Surrogate-model predictions

Task: estimate the ML-predicted r2SCAN+rVV10 result for the SnO(001)/CuAlTe2(001) interface.
Answer: W_sep 0.25 J/m2

Q: What does ML-predicted r2SCAN+rVV10 give for the Ag3Sn(100)/Na3As(10-10) interface (remark: this method failed a lab check: work of separation)?
A: The W_sep is 0.68 J/m2.

Q: What does ML-predicted r2SCAN+rVV10 give for the Cu3Al(021)/Nb4O5(101) interface?
A: The W_sep is 1.91 J/m2.

Q: What does ML-predicted r2SCAN+rVV10 give for the Sr2Ru3O10(10-1)/Cu6Sn5(001) interface?
A: The W_sep is 1.81 J/m2.

Q: What does ML-predicted r2SCAN+rVV10 give for the YCu5(0001)/Ca(111) interface?
A: The W_sep is 2.1 J/m2.

Q: What does ML-predicted r2SCAN+rVV10 give for Im-3m Mo(111) on P4/nmm LaCuOSe(100) (remark: this method failed a lab check: work of separation)?
A: The W_sep is 2.01 J/m2.

Q: What does ML-predicted r2SCAN+rVV10 give for the TaN(10-10) (P-6m2)/CuAlSe2(103) interface (remark: this method failed a lab check: work of separation)?
A: The W_sep is 0.57 J/m2.

Q: What does ML-predicted r2SCAN+rVV10 give for NaTaO3(001) (orthorhombic perovskite structure) with a Ta(110) overlayer (remark: this method failed a lab check: a work of adhesion's change between two substrates)?
A: The W_sep is 2 J/m2.

Task: estimate the ML-predicted r2SCAN+rVV10 result for the ZrTe3(001)/VB(001) interface.
Answer: W_sep 1.69 J/m2

Task: estimate the ML-predicted r2SCAN+rVV10 result for Fm-3m Pt(111) on P41212 SiO2(100) (remark: this method failed a lab check: work of separation).
Answer: W_sep 2.1 J/m2

Task: estimate the ML-predicted r2SCAN+rVV10 result for NbSi2(0001) (C40 structure) with an Y(0001) overlayer (remark: this method has passed no lab check, and failed one on pairs that react).
Answer: W_sep 3.21 J/m2

Task: estimate the ML-predicted r2SCAN+rVV10 result for P63mc MoN(10-10) on Pnma ZrPtGe(100).
Answer: W_sep 3.94 J/m2

Q: What does ML-predicted r2SCAN+rVV10 give for the CrGeTe3(0001)/InGaO3(0001) interface?
A: The W_sep is 0.34 J/m2.

Q: What does ML-predicted r2SCAN+rVV10 give for Fm-3m K2SiF6(110) on P63/m Si3N4(10-10)?
A: The W_sep is 0.99 J/m2.

Q: What does ML-predicted r2SCAN+rVV10 give for Cmcm ZrSi(001) on I-4 Ti3Ge(101)?
A: The W_sep is 3.66 J/m2.

Q: What does ML-predicted r2SCAN+rVV10 give for the K2PdCl6(110)/CaMg2N2(0001) interface?
A: The W_sep is 1.17 J/m2.

Q: What does ML-predicted r2SCAN+rVV10 give for Pm-3m YbPd(110) on P42/mnm ZnF2(101) (remark: this method failed a lab check: work of separation)?
A: The W_sep is 1.46 J/m2.

Q: What does ML-predicted r2SCAN+rVV10 give for the HfRu(100)/K2PdCl4(001) interface (remark: this method failed a lab check: work of separation)?
A: The W_sep is 1.49 J/m2.

Task: estimate the ML-predicted r2SCAN+rVV10 result for Pm-3m TbZn(110) on R-3m B6As(10-11) (remark: this method failed a lab check: work of separation).
Answer: W_sep 3.02 J/m2

Task: estimate the ML-predicted r2SCAN+rVV10 result for Pm-3n Nb3Au(110) on Pm-3n W(100).
Answer: W_sep 5.58 J/m2

Task: estimate the ML-predicted r2SCAN+rVV10 result for the cubic TaN(100)/NbAu2(10-10) interface.
Answer: W_sep 3.22 J/m2

Task: estimate the ML-predicted r2SCAN+rVV10 result for Cm AlGa3N4(010) [wurtzite (11-20)] on R-3 ZnSnF6(01-12).
Answer: W_sep 1.12 J/m2

Task: estimate the ML-predicted r2SCAN+rVV10 result for Pnma GeSe(001) on P21/c SrNb2O6(010).
Answer: W_sep 0.43 J/m2

Q: What does ML-predicted r2SCAN+rVV10 give for Hf-ended HfB2(0001) (aluminium diboride structure) with an Al(001) overlayer (remark: this method has passed no lab check, and failed one on pairs that react)?
A: The W_sep is 4.04 J/m2.